Estimates for ideal, clean interfaces

ML-estimated r²SCAN+rVV10 predicts that Ru2Si(100) with a RuAl(111) overlayer has a work of separation of 6.2 J/m².
ML-estimated r²SCAN+rVV10 gives ThN(100) with an YCu5(10-10) overlayer a work of separation of 2.31 J/m².
ML-estimated r²SCAN+rVV10 gives RbHoS2(10-14) with a Pr2O2Te(103) overlayer a work of separation of 1.07 J/m².
ML-estimated r²SCAN+rVV10 gives Pbcn Mo2C(101) on P63/mmc Ti2InN(10-10) a work of separation of 2.52 J/m².
ML-estimated r²SCAN+rVV10 predicts that CaPtO3(010) with a Sb(01-15) overlayer (remark: this method failed a lab check: work of separation) has a work of separation of 2.18 J/m².
ML-estimated r²SCAN+rVV10 gives RbH(100) with a Ni(111) overlayer (remark: this method failed a lab check: work of separation) a work of separation of 1.27 J/m².
ML-estimated r²SCAN+rVV10 gives TiN(100) with a NiSb2(010) overlayer a work of separation of 0.95 J/m².
ML-estimated r²SCAN+rVV10 predicts that TiSb2(110) with a Ta2Ni(110) overlayer has a work of separation of 3.43 J/m².
ML-estimated r²SCAN+rVV10 gives LaGaO3(001) with a PbTe(110) overlayer a work of separation of 0.6 J/m².
ML-estimated r²SCAN+rVV10 gives Bi(0001) on a WO2(100) substrate (remark: this method has passed no lab check, and failed one on pairs that react) a work of separation of 0.67 J/m².
ML-estimated r²SCAN+rVV10 predicts that Ca(111) on a Sr-ended SrHfO3(101) substrate (remark: this method failed a lab check: a work of adhesion's change between two substrates) has a work of separation of 0.98 J/m².
ML-estimated r²SCAN+rVV10 predicts that SrF2(111) with a Rb2PtS2(001) overlayer has a work of separation of 0.27 J/m².